ML estimates for materials that may not exist:

Within ML-r²SCAN on a learned potential's paths, interstitial C diffusion in C1 Cr3 Pt1 in Pm-3m (path: the easiest) is found to have a migration barrier of 1.2 eV.
Mn3Cu in Pm-3m was studied in ML-r²SCAN, quasi-harmonic to first order, where its mean linear thermal expansion at 300 K by r2SCAN equals 16 10⁻⁶/K.
A (010) slab of Cd1 S1 Se1 Zn1 in Pca21 (from the bulk band edges) was studied in ML-r2SCAN, where its ionization potential equals 6.1 eV.
Ac1 Co1 P4 in Fddd was studied in ML-r²SCAN+rVV10, where its energy of formation equals -0.8 eV per atom.
NiBr2 (0001) with an Y2C (0001) overlayer was studied in ML-r²SCAN+rVV10 (remark: this method failed a lab check), where its work of separation equals 1.7 J/m².
A (01-11) slab of Hf4 P1 in P-3m1 was studied in ML-r2SCAN, where its work function equals 3.9 eV.
Within ML-r2SCAN, YIr deposited on Si (001) is found to have an interface energy of -0.2 J/m².
Within ML-r2SCAN, Au in the Pd matrix (T = 550 K) is found to have a free energy of segregation to grain boundaries of -0.2 eV.
Within ML-HSE06 + spin-orbit coupling, the AlxGa1−xP (x = 0.8125)/AlP heterojunction on a (110) In0.0625Al0.75Ga0.1875As substrate (remark: this method failed a lab check) is found to have a hole barrier from the first layer into the second of 0.1 eV.
The Sr–Zn exchange defect in O6 Sr1 Te2 Zn1 in P21/c (charge: 0) was studied in ML-r2SCAN, where its energy to exchange two nearby atoms equals 1.7 eV.
Within ML-r2SCAN, Cs1 Ga3 Pd5 in Cmcm is found to have a resistivity at 300 K of 39 μΩ cm.
Within ML-r2SCAN, amorphous Zn0.48In0.29Si0.23O1.375 (remark: a learned potential made the glass) is found to have a static dielectric constant of 12.
Pd2SiO6 in R3 was studied in ML-r²SCAN and r²SCAN+rVV10, where its static permittivity equals 14.
Within ML-r²SCAN+rVV10 with HSE06 band edges, monolayer PtS2 on AuIn2(111) (remark: this method failed a lab check) is found to have an electron barrier of 0.8 eV.
Ce1 Cs1 K1 O6 W1 in C2/c was studied in ML-r2SCAN, where its hole mass equals 4 m_e.
the In0.1875Ga0.8125As0.125Sb0.875/MgxCd1−xS (x = 0.1875) heterojunction on a (001) Ge substrate was studied in ML-HSE06 + spin-orbit coupling (remark: this method failed a lab check), where its hole barrier from the first layer into the second equals 2.4 eV.
Within ML-r2SCAN, antiperovskite Li3HSe (temperature: 300) is found to have a mean lattice thermal conductivity with one isotope of each element at 300 K by the Boltzmann equation in r2SCAN of 3 W/(m K).
Within ML-r2SCAN, a (110) slab of Bi1 Cu3 P3 in P212121 is found to have a surface energy of 0.5 J/m².
Vac_Sr migration in Al1 Ge2 Sr3 in Pnma (path: the easiest) was studied in ML-r²SCAN on a learned potential's paths, where its migration barrier equals 0.6 eV.
Within ML-r²SCAN+rVV10, a (100) slab of Ba5 Fe4 S11 in Pmn21 (from the bulk band edges) is found to have an ionization potential of 4.6 eV.
Within ML-rev-vdW-DF2, boron trifluoride in P63/m is found to have a predicted band gap of 7.3 eV.
YPaO4 in P4/mmm was studied in ML-HSE06, where its predicted band gap equals 4.0 eV.
Within ML-r2SCAN, La3Ag3Sb4 in I-43d is found to have a mean linear thermal expansion at 300 K of 15 ppm/K.
Within ML-r²SCAN+rVV10, amorphous Ga41In24S21Sb14 (remark: a learned potential made the glass) is found to have a formation energy of -0.2 eV/atom.
The Sb self-interstitial (Sb_i) in Co2 Sb2 V1 Y1 in R-3m was studied in ML-r²SCAN with HSE06 band edges (remark: further charges may be stable), where its transition level above valence band (+1/0) equals 0.8 eV.
glassy Hf–Si–Bi–O (18 at.% Hf, 9 at.% Si, 7.6 at.% Bi and 65.4 at.% O) was studied in ML-r²SCAN+rVV10 (remark: a learned potential made the glass), where its formation energy equals -3.1 eV/atom.
BaPt3Cu2 in P6/mmm was studied in ML-r2SCAN, where its predicted band gap equals 0.0 eV.
Within ML-HSE06, Sr2 Te3 in P-1 is found to have an electronic permittivity of 7.2.
Within ML-r²SCAN+rVV10, amorphous Al0.8Y0.11B0.09OxNy (N/(N+O) = 0.33) (remark: a learned potential made the glass) is found to have a formation energy of -2.6 eV/atom.
MgMoN2 (0001) on SrBi2O4 (100) was studied in ML-r²SCAN+rVV10 with HSE06 band edges, where its valence offset (film less substrate) equals 3.5 eV.
Ca4 Ir2 O12 Zr1 in R-3m was studied in ML-r2SCAN, where its shear modulus equals 73 GPa.
Interstitial H (H_i) in O1 S2 Y2 in P21/c (in the growth that favours it most) was studied in ML-r²SCAN with HSE06 band edges (remark: further charges may be stable), where its formation energy with Fermi level in mid gap equals 1.6 eV.